Predictions of a model fitted to DFT for materials that may not exist (not simulated directly)

Calculations on C12H8BrGeCa2 [P-1] with ML-r2SCAN+rVV10 yield a G-modulus of 19.4 GPa.
With ML-r²SCAN, we obtain for intermetallic V2Ga6FeRu3(041) surface [Cmcm, orthorhombic] a workfunction of 4.46 eV.
With ML-r2SCAN+rVV10, we obtain for RhSn3F3 (rhodium tin fluoride) [R-3c, rhombohedral] a mh* of 0.85 m_e.
Calculations on intermetallic HgLa2Cu2Al7 [R-3m, rhombohedral] with ML-r²SCAN yield a ħω_p of 3.93 eV.